Surrogate-model predictions

## P6/mmm NbAu2(11-20) on P-6m2 MoP(0001)
surrogate r²SCAN+rVV10 results
work of separation: 4.6 J/m2

## hexagonal Ta₅N₆ (0001) grown on C15 YRh₂ (111)
surrogate r²SCAN+rVV10 results
work of separation: 4.5 J/m2

## rock-salt PaAs (100) grown on B2 TiTc (100)
surrogate r²SCAN+rVV10 results
work of separation: 4.4 J/m2

## orthorhombic ScAlN₂ (100) [wurtzite (11-20)] grown on trigonal SrSb₂O₆ (10-11)
surrogate r²SCAN+rVV10 results
work of separation: 1.6 J/m2

## Cmc21 Ge2ON2(010) on P-1 Ca2V2O7(100)
surrogate r²SCAN+rVV10 results
work of separation: 1.5 J/m2

## P-3m1 PtSe2(0001) on P63/mmc La(0001)
surrogate r²SCAN+rVV10 results
work of separation: 2.2 J/m2

## TiAl (101) in contact with Al-terminated Ti₂AlC (0001)
surrogate r²SCAN+rVV10 results
remark: this method has passed no lab check, and failed one on pairs that react
work of separation: 3.1 J/m2

## Fm-3m Cu(111) on P63/mmc ScAl3C3(0001)
surrogate r²SCAN+rVV10 results
remark: this method failed a lab check: work of separation
work of separation: 1.6 J/m2